Estimated by a model fitted to DFT

Formula	Method	Interfacial work of separation [J m-2]
I41/a BaMoO4(001) on P63/mmc CuScO2(11-20)	estimated r2SCAN+rVV10	0.98